Surrogate-model predictions

| crystal | space group | system | method | result |
|---|---|---|---|---|
| ZrO2 | - | substitutional Re on the Zr sublattice diffusing with a Zr vacancy with charge -1, tetragonal | ML-estimated r2SCAN | migration barrier 3.43 eV |
| hexagonal La2O3 | - | Pd interstitial in the +2 charge state | ML-r2SCAN | kinetic barrier to long-range diffusion 1.5 eV |
| YF3 | - | interstitially diffusing Au with charge -1, orthorhombic | estimated HSE06 | hopping barrier for long-range diffusion 0.99 eV |
| Ga2O3 | C2/m | Re interstitial in charge state +2, β-phase | estimated HSE06 | migration barrier 1.2 eV |
| LaAlO3 | - | Ta interstitial [+1], rhombohedral | estimated r2SCAN | activation energy for migration 1.44 eV |
| SnO | P4/nmm | Si on the O site paired with a O vacancy [-2], tetragonal | estimated HSE06 | migration barrier 2.42 eV |
| ZrSiO4 | I41/amd | Ti in interstitial configuration [0], zircon-type | surrogate HSE06 | migration enthalpy 0.62 eV |
| 3C-SiC | - | +1 state of Ni(i) | surrogate r2SCAN | kinetic barrier to long-range diffusion 1.91 eV |
| CaF2 | Fm-3m | migration of interstitial zirconium, fluorite-type, charge +2 | ML-estimated HSE06 | migration enthalpy 2.41 eV |
| WS2 | P63/mmc | migration of interstitial Ge, bulk 2H, charge +1 | ML-predicted HSE06 | migration barrier 1.12 eV |
| YOF | R-3m | mobile interstitial Ta with charge +5, rhombohedral | estimated HSE06 | migration barrier 2.28 eV |
| BeO | P63mc | interstitial Mo atoms, q = +1, wurtzite | ML-estimated r2SCAN | long-range migration barrier 2.04 eV |